Learned estimates of DFT results for real and hypothetical materials (not simulated directly):

crystal	symmetry	case	functional	remark	result
Gd2InHgIr	Fm-3m	-	ML-DFT-r2SCAN	-	average linear thermal expansion coefficient at 300 K 13 ppm/°C
Y3CoC4	Immm	-	ML-DFT-r2SCAN	-	compression modulus 145 GPa
Cs3Hg3Bi3As8P14	P-1	-	ML-DFT-r2SCAN	-	clamped-ion dielectric permittivity ε(∞) 10
C8H10CaN2O7	C2/c	-	ML-r²SCAN+rVV10	-	conduction-band effective mass 6 m_e
Y2Nb13V3InPt	P4/mmm	-	ML-DFT-r2SCAN	-	enthalpy of formation -0.1 eV/atom
ScRh deposited on AlAs(001)	-	-	ML-r²SCAN with HSE06 band edges	this method failed a lab check	n-type barrier height 0.7 eV
Ba3Sc2P4	Pnnm	(010) surface	ML-RPBE	-	DFT (RPBE) adsorption energy for N* 0.5 eV
LuSiBO5	P21/c	-	ML-DFT-r2SCAN	-	compression modulus 166 GPa
amorphous Nb63Ti22Ta15 oxide	-	-	ML-DFT-r2SCAN	a learned potential made the glass	total dielectric constant (electronic + ionic) 25
silicon gallium lanthanum oxynitride glass (Ga/(Si+Ga+La) = 0.4, La/(Si+Ga+La) = 0.06, N/(N+O) = 0.07)	-	-	ML-DFT-HSE06	a learned potential made the glass	predicted band gap including tail states 4.6 eV
Sn5O2	C2/c	-	ML-DFT-r2SCAN	-	compression modulus 33 GPa
Li2AgAs	Cmcm	-	ML-r²SCAN+rVV10	-	predicted Eg 0.5 eV